Approximate values: calculated results with some random noise added.

At the approximate HSE level, the binding energy of the complex (energy cost of separating the pair) for neutral defects for Ga on Si's site next to interstitial Cu in alpha-quartz SiO2 (P3221) is about 6.4 eV.
For the complex formed by Sb incorporated on the Ge sublattice and interstitial H in rutile GeO2, we find the approximate HSE binding energy of the complex (energy cost of separating the pair) for neutral defects to be -0.71 eV.
Applied to the complex formed by Al incorporated on the Ga sublattice and Zn incorporated on the Ga sublattice in β-Ga2O3 (C2/m), approximate HSE gives the binding energy of the complex (energy cost of separating the pair) for neutral defects as -0.11 eV.
In approximate HSE, the binding energy of the complex (energy cost of separating the pair) for neutral defects associated with the complex formed by In on a lattice site and P on a lattice site in Si is 2.22 eV.
The binding energy of the complex (energy cost of separating the pair) for neutral defects for the complex formed by Cl incorporated on the O sublattice and La incorporated on the Al sublattice in alpha-Al2O3, according to approximate HSE, is 0.8 eV.
Next is the complex formed by S incorporated on the P sublattice and a vacant In site in InP (remark: S_P–v_In can rearrange into a lower defect; v_In(0) can rearrange into a lower defect; the host may rearrange around v_In(0); v_In can rearrange into a lower defect), where approximate HSE puts the binding energy of the complex (energy cost of separating the pair) for neutral defects at 1.17 eV.
[approximate HSE] The binding energy of the complex (energy cost of separating the pair) for neutral defects for the complex formed by a vacant Ga site and interstitial H in ZnGaInO4 (P2/m, an ordered alloy) (remark: the host may rearrange around v_Ga–H_i(0); the host may rearrange around v_Ga(0); v_Ga can rearrange into a lower defect) is 3.73 eV.
Result for the complex formed by B incorporated on the Si sublattice and P incorporated on the Si sublattice in HfSiO4 (I4_1/amd), approximate HSE level, binding energy of the complex (energy cost of separating the pair) for neutral defects: about 6.4 eV.
The approximate HSE value of the binding energy of the complex (energy cost of separating the pair) for neutral defects for the complex formed by C on a lattice site and interstitial Co in Si is -0.1 eV.
Within approximate HSE, the binding energy of the complex (energy cost of separating the pair) for neutral defects for the complex formed by Si incorporated on the Hf sublattice and interstitial Cu in monoclinic HfO2 comes to 1.81 eV.
The approximate HSE prediction for the binding energy of the complex (energy cost of separating the pair) for neutral defects of O on C's site next to interstitial H in 4H-SiC (P63mc) is about 2.3 eV.
Within the approximate HSE approximation, the binding energy of the complex (energy cost of separating the pair) for neutral defects for the complex formed by C incorporated on the P sublattice and Mg incorporated on the In sublattice in InP takes the value about 0.19 eV.
The approximate HSE functional places the binding energy of the complex (energy cost of separating the pair) for neutral defects for Al on La's site next to interstitial H in hexagonal La2O3 (P-3m1) at about 1.5 eV.
For the complex formed by C incorporated on the N sublattice and Li incorporated on the Al sublattice in AlN (remark: C_N–Li_Al can rearrange into a lower defect), approximate HSE gives the binding energy of the complex (energy cost of separating the pair) for neutral defects as 1.10 eV.
